{"formula": "BaGeF6", "sg": "R-3m", "case": "Al on Ge's site", "xc": "ML-HSE06 hybrid DFT", "remark": "further charges may be stable", "(1+/0) charge transition level above the VBM [eV]": 0.71}
{"formula": "CaSc2O4", "sg": "C2/m, #12", "case": "native O interstitial (O_i)", "xc": "ML-r²SCAN with HSE06 band edges", "remark": "further charges may be stable", "(1+/0) charge transition level above the VBM [eV]": 0.78}
{"formula": "Fr2NpO4", "sg": "I4/mmm, #139", "case": "F-on-O substitution (FO)", "xc": "ML-HSE06 hybrid DFT", "remark": "further charges may be stable", "(1+/0) charge transition level above the VBM [eV]": 1.96}
{"formula": "Cd4BeSe5", "sg": "I-4, #82", "case": "Al-on-Be substitution (AlBe)", "xc": "ML-r²SCAN+rVV10 with HSE06 band edges", "remark": "further charges may be stable", "(1+/0) charge transition level above the VBM [eV]": 1.97}
{"formula": "SrCN2", "sg": "R-3m, #166", "case": "Si-on-N substitution (SiN)", "xc": "ML-r²SCAN with HSE06 band edges", "remark": "further charges may be stable", "(1+/0) charge transition level above the VBM [eV]": 1.87}
{"formula": "NaSc(SeO3)2", "sg": "Pnma, #62", "case": "O vacancy (VO)", "xc": "ML-r²SCAN with HSE06 band edges", "remark": "further charges may be stable", "(1+/0) charge transition level above the VBM [eV]": 2.16}
{"formula": "ZnGa2O4", "sg": "Imma, #74", "case": "F-on-O substitution (FO)", "xc": "ML-HSE06 hybrid DFT", "remark": "further charges may be stable", "(1+/0) charge transition level above the VBM [eV]": 3.38}
{"formula": "Ba3Sr4O7", "sg": "Immm, #71", "case": "Ca-on-Sr substitution (CaSr)", "xc": "ML-HSE06 hybrid DFT", "remark": "further charges may be stable", "(1+/0) charge transition level above the VBM [eV]": 0.18}
{"formula": "TbGd3O6", "sg": "Ia-3, #206", "case": "O vacancy (VO)", "xc": "ML-DD-RSH-CAM", "remark": "further charges may be stable; 4f levels left out", "(1+/0) charge transition level above the VBM [eV]": 5.00}
{"formula": "Cu6TaNbSe8", "sg": "F-43m, #216", "case": "Ni-on-Nb substitution (NiNb)", "xc": "ML-HSE06 hybrid DFT", "remark": "further charges may be stable", "(1+/0) charge transition level above the VBM [eV]": 0.14}
{"formula": "MgCd2Te3", "sg": "Cc", "case": "Al on Mg's site", "xc": "ML-HSE06 hybrid DFT", "remark": "further charges may be stable", "(1+/0) charge transition level above the VBM [eV]": 2.15}
{"formula": "Ca3SiSnO7", "sg": "Pna21, #33", "case": "O vacancy (VO)", "xc": "ML-r²SCAN with HSE06 band edges", "remark": "further charges may be stable", "(1+/0) charge transition level above the VBM [eV]": 3.15}
{"formula": "Ba4Ta2O9", "sg": "P63/m", "case": "W on Ta's site", "xc": "ML-HSE06 hybrid DFT", "remark": "further charges may be stable", "(1+/0) charge transition level above the VBM [eV]": 4.08}
{"formula": "Mg2GeO4", "sg": "P-1", "case": "interstitial Ge", "xc": "ML-r²SCAN with HSE06 band edges", "remark": "further charges may be stable", "(1+/0) charge transition level above the VBM [eV]": 3.96}
{"formula": "Ta2Mo2O11", "sg": "R-3m, #166", "case": "O vacancy (VO)", "xc": "ML-DD-RSH-CAM", "remark": "further charges may be stable", "(1+/0) charge transition level above the VBM [eV]": 4.73}
{"formula": "InAlTe3", "sg": "Cc", "case": "Al vacancy", "xc": "ML-r²SCAN+rVV10 with HSE06 band edges", "remark": "further charges may be stable", "(1+/0) charge transition level above the VBM [eV]": 0.24}
{"formula": "FeV2Se4", "sg": "Cm, #8", "case": "native Fe interstitial (Fe_i)", "xc": "ML-HSE06 hybrid DFT", "remark": "further charges may be stable", "(1+/0) charge transition level above the VBM [eV]": 0.83}
{"formula": "Sr3MnN3", "sg": "Cmcm, #63", "case": "S-on-N substitution (SN)", "xc": "ML-r²SCAN with HSE06 band edges", "remark": "further charges may be stable", "(1+/0) charge transition level above the VBM [eV]": 1.00}
{"formula": "Cs2BeMoO4", "sg": "F-43m, #216", "case": "Fe-on-Mo substitution (FeMo)", "xc": "ML-r²SCAN with HSE06 band edges", "remark": "further charges may be stable", "(1+/0) charge transition level above the VBM [eV]": 0.78}
{"formula": "Bi2Te2O", "sg": "R-3m, #166", "case": "F-on-O substitution (FO)", "xc": "ML-r²SCAN+rVV10 with HSE06 band edges", "remark": "further charges may be stable", "(1+/0) charge transition level above the VBM [eV]": 0.81}
{"formula": "Ba2VN3", "sg": "Cmce", "case": "O on N's site", "xc": "ML-r²SCAN with HSE06 band edges", "remark": "further charges may be stable", "(1+/0) charge transition level above the VBM [eV]": 2.28}
{"formula": "NaZnPO4", "sg": "P21/c, #14", "case": "I-on-O substitution (IO)", "xc": "ML-r²SCAN with HSE06 band edges", "remark": "further charges may be stable", "(1+/0) charge transition level above the VBM [eV]": 3.89}
{"formula": "Mg2B24C", "sg": "P-4n2", "case": "interstitial Au", "xc": "ML-DD-RSH-CAM", "remark": "further charges may be stable", "(1+/0) charge transition level above the VBM [eV]": 2.35}
{"formula": "Sr2TiO4", "sg": "P21/c, #14", "case": "F-on-O substitution (FO)", "xc": "ML-HSE06 hybrid DFT", "remark": "further charges may be stable", "(1+/0) charge transition level above the VBM [eV]": 4.57}
{"formula": "Ba2Mg3F10", "sg": "C2/m, #12", "case": "O-on-F substitution (OF)", "xc": "ML-HSE06 hybrid DFT", "remark": "further charges may be stable", "(1+/0) charge transition level above the VBM [eV]": 1.73}
{"formula": "Ca2TiSnSi2O10", "sg": "P-1, #2", "case": "Li-on-Ca substitution (LiCa)", "xc": "ML-DD-RSH-CAM", "remark": "further charges may be stable", "(1+/0) charge transition level above the VBM [eV]": 1.53}
{"formula": "Li2BeZnAs2", "sg": "I-42d", "case": "Al on Zn's site", "xc": "ML-r²SCAN+rVV10 with HSE06 band edges", "remark": "further charges may be stable", "(1+/0) charge transition level above the VBM [eV]": 1.70}
{"formula": "Zn2SnSiSb4", "sg": "I-4, #82", "case": "native Sb interstitial (Sb_i)", "xc": "ML-HSE06 hybrid DFT", "remark": "further charges may be stable", "(1+/0) charge transition level above the VBM [eV]": 0.35}
{"formula": "RuIrTaSe6", "sg": "Pmn21, #31", "case": "Ru-on-Ir antisite defect (RuIr)", "xc": "ML-HSE06 hybrid DFT", "remark": "further charges may be stable", "(1+/0) charge transition level above the VBM [eV]": 0.30}
{"formula": "Ga4Gd6O15", "sg": "R3, #146", "case": "native O interstitial (O_i)", "xc": "ML-HSE06 hybrid DFT", "remark": "further charges may be stable", "(1+/0) charge transition level above the VBM [eV]": 0.72}
{"formula": "Sr3AlP3", "sg": "Cmce, #64", "case": "Si-on-Al substitution (SiAl)", "xc": "ML-HSE06 hybrid DFT", "remark": "further charges may be stable", "(1+/0) charge transition level above the VBM [eV]": 1.77}
{"formula": "Cs4RbCuO2Se", "sg": "P4/mmm, #123", "case": "native Cs interstitial (Cs_i)", "xc": "ML-HSE06 hybrid DFT", "remark": "further charges may be stable", "(1+/0) charge transition level above the VBM [eV]": 2.00}